compound & space group & theory & me* [m₀] \\
\hline
ZrYLiON2 & #156 & ML-r²SCAN & 0.83 \\